Throughout this document, values are a machine-learned model's estimates of what the named functional would produce, not calculations or measurements. Some random noise has been added.

Based on surrogate r²SCAN, the segregation energy (negative when the best interface site is more stable than a site inside the semiconductor) for N occupying one Ge site at an interface site in the PtGe2 (CaCl2 type)/Ge (111) stack (remark: an idealized interface) is estimated at -1.95 eV.
Evaluating the binding energy (neutral defects, energy released on pairing) for an interstitial tungsten atom complexed with substitutional antimony on the indium site in zinc blende indium(III) phosphide with surrogate HSE06 gives 0.6 eV.
[surrogate r²SCAN] The separation energy per unit area (after relaxation, impurity kept on the side that minimizes the energy) for the Cu (111)/Pd2Si (10-11) stack with 5.9 atoms of S per square nanometre between the layers (remark: not checked against measurements) is 1.1 J/m^2.
The table lists the surrogate HSE06 E_bind for neutral defects (isolated defects minus complex) for La on Ge's site next to interstitial H in zinc-blende SiGe (F-43m, an ordered alloy) as 2.1 eV.
Turning to an interstitial C atom at the Si (110) face beneath a layer of BaGe6 (remark: an idealized interface), the surrogate r²SCAN interfacial segregation energy (energy at the preferred interface site, taking the semiconductor interior as zero) amounts to -1.0 eV.
For a system consisting of Bi (0001) bonded to Mo-terminated MoB2 (0001) with S impurities at 1.3e15 cm⁻² in between (remark: not checked against measurements), the surrogate r²SCAN relaxed work of separation (impurity left on the energetically preferred surface) is 0.1 J/m^2.
Surrogate HSE06 puts the Eb (positive if bound) for neutral pair from neutral constituents for a Zr–Hf defect pair (Zr_Zn–Hf_i) in cubic ZnS at 1.0 eV.
Next is the (Pt_i–N_i) defect complex in 4H-silicon carbide (#186), where surrogate HSE06 puts the Eb (energy cost of separating the pair) for neutral pair from neutral constituents at 3.76 eV.
Surrogate r²SCAN+rVV10 | Bi (0001) on Al-terminated V2AlC (0001) with 13.1 Mn atoms per square nanometre trapped beneath the film (remark: this method has passed no lab check, and failed one on pairs that react) | work of adhesion (energy per area to part the interface into relaxed surfaces, leaving the impurity where the energy is lower) | 2.5 J/m^2
The binding energy for neutral defects (positive if bound) that surrogate HSE06 assigns to interstitial Cr next to interstitial Hf in 2H-WS2 (P63/mmc) is about 0.58 eV.
For the incremental interstitial binding energy of the GaV cluster in diamond cubic Si (Fd-3m) with one Pt atom in an interstitial position attached (remark: all defects neutral), surrogate HSE06 yields about 4.99 eV.
The surrogate r²SCAN result for the minimum segregation energy (interface minus semiconductor interior, at the most favourable site) of the C_i defect at the interface between CoSi and SiGe (001) (remark: an idealized interface) is -2.4 eV.
Result for Y (0001) bonded to ε-TaN-structured TaN (10-11) with an amount of S equivalent to 0.83 ML in between (remark: this method has passed no lab check, and failed one on pairs that react), surrogate r²SCAN+rVV10 level, impurity-modified work of separation: 3.0 J/m^2.
